Estimated by a model fitted to DFT

According to ML-predicted HSE06, Sn on In's site next to interstitial Cl in bixbyite In2O3 has a complex binding energy with E_F at the conduction band's bottom of -0.45 eV.